Surrogate-model predictions

When PtSi(210) (MnP type) covered by Pd(001) is calculated with ML-r²SCAN+rVV10 (remark: this method has passed no lab check, and failed one on pairs that react), the ideal work of separation (W_sep) is 3.49 J m-2.
We ran ML-r²SCAN+rVV10 on the Mg(0001)/PtSn2(111) interface and found that its separation work is 1.26 J m-2.
When the Al4CO4(010)/HfSiO4(110) interface is calculated with ML-r²SCAN+rVV10, the separation work is 1.42 J m-2.
We ran ML-r²SCAN+rVV10 on the CaAgAs(0001)/hexagonal CdSe(10-10) interface and found that its separation work is 0.93 J m-2.
We ran ML-r²SCAN+rVV10 on the Ir(100)/Ti3Al(10-10) interface and found that its separation work is 6.2 J m-2.
When Pm-3m LaPd3(100) on I4/mmm Ca4Bi2O(001) is calculated with ML-r²SCAN+rVV10 (remark: this method failed a lab check: work of separation), the separation work is 1.66 J m-2.
When P42/n Zr3Ge(100) on I41/a BaMoO4(001) is calculated with ML-r²SCAN+rVV10 (remark: this method failed a lab check: work of separation), the separation work is 1.6 J m-2.
When the Ti9Se2(010)/BaGeF6(10-10) interface is calculated with ML-r²SCAN+rVV10 (remark: this method failed a lab check: work of separation), the separation work is 0.86 J m-2.
We ran ML-r²SCAN+rVV10 on the Ta(110)/PbO(100) interface (remark: this method failed a lab check: work of separation) and found that its separation work is 0.84 J m-2.
When the AuSn4(010)/BaSnO3(100) interface is calculated with ML-r²SCAN+rVV10 (remark: this method failed a lab check: work of separation), the separation work is 0.93 J m-2.
When the Zr5Te4(110)/Pt5Se4(001) interface is calculated with ML-r²SCAN+rVV10, the separation work is 1.25 J m-2.
When the CuAl(10-1)/Cr(100) interface is calculated with ML-r²SCAN+rVV10, the separation work is 3.18 J m-2.
We ran ML-r²SCAN+rVV10 on Fm-3m NbC(100) on Fm-3m YP(100) and found that its separation work is 1.07 J m-2.
When the NiTe2(0001)/Pb3O4(100) interface is calculated with ML-r²SCAN+rVV10 (remark: this method failed a lab check: work of separation), the separation work is 0.4 J m-2.
We ran ML-r²SCAN+rVV10 on Fm-3m CeO2(110) on Cmc21 HfGeTe4(010) and found that its separation work is 0.4 J m-2.
When KBr(001) (rock salt type) covered by Ag(111) is calculated with ML-r²SCAN+rVV10 (remark: this method failed a lab check: a work of adhesion's change between two substrates), the ideal work of separation (W_sep) is 0.38 J m-2.
When AlF3(10−10) (rhombohedral trifluoride type) covered by In(101) is calculated with ML-r²SCAN+rVV10 (remark: this method failed a lab check: a work of adhesion's change between two substrates), the ideal work of separation (W_sep) is 0.2 J m-2.
We ran ML-r²SCAN+rVV10 on the MoP(10-11)/TaSi2(0001) interface and found that its separation work is 4.3 J m-2.
When the MgAg(110)/CoSi2(111) interface is calculated with ML-r²SCAN+rVV10, the separation work is 2.23 J m-2.
When Sc2O3(110) (bixbyite type) covered by CuZn(110) is calculated with ML-r²SCAN+rVV10 (remark: this method failed a lab check: a work of adhesion's change between two substrates), the ideal work of separation (W_sep) is 0.94 J m-2.
When the WSi2(001)/cubic La(111) interface is calculated with ML-r²SCAN+rVV10, the separation work is 3.49 J m-2.
We ran ML-r²SCAN+rVV10 on the HfGe2(001)/BaMg2P2(0001) interface (remark: this method failed a lab check: work of separation) and found that its separation work is 0.95 J m-2.
We ran ML-r²SCAN+rVV10 on the HfB2(10-11)/Nb3Ge(110) interface and found that its separation work is 4.37 J m-2.
We ran ML-r²SCAN+rVV10 on the Hf2Te(001)/CaO(100) interface (remark: this method failed a lab check: work of separation) and found that its separation work is 0.63 J m-2.
When the Na3As(0001)/InP(111)B interface is calculated with ML-r²SCAN+rVV10, the separation work is 1.13 J m-2.
When the ZrSi2(010)/Cu2ZnSiS4(010) interface is calculated with ML-r²SCAN+rVV10 (remark: this method failed a lab check: work of separation), the separation work is 1.46 J m-2.
When P63/mmc Nb2GaC(0001) on I4/mcm Cr5B3(101) is calculated with ML-r²SCAN+rVV10, the separation work is 5.65 J m-2.
When the KNbO3(100)/RbO(001) interface is calculated with ML-r²SCAN+rVV10, the separation work is 0.16 J m-2.
When P63/mmc CrSb(10-10) on P63/mmc Ru(0001) is calculated with ML-r²SCAN+rVV10, the separation work is 3.08 J m-2.
We ran ML-r²SCAN+rVV10 on Pnma SrHfO3(101) on P42/ncm AuBr(001) and found that its separation work is 0.4 J m-2.
When the TbAs(100)/GdInO3(10-10) interface is calculated with ML-r²SCAN+rVV10 (remark: this method failed a lab check: work of separation), the separation work is 1.05 J m-2.
When the Y5Ge3(0001)/ZnTe(111)A interface is calculated with ML-r²SCAN+rVV10 (remark: this method failed a lab check: work of separation), the separation work is 1.93 J m-2.